{"compound": "RhLiGe4", "space_group": "I4/mcm, #140", "method": "ML-r2SCAN+rVV10", "energy of formation [eV/atom]": -0.3}
{"compound": "Ru3V on an a-HfSiO4 substrate", "method": "ML-r2SCAN meta-GGA", "remark": "a learned potential made the glass", "unrelaxed work of separation [J/m²]": 1.4}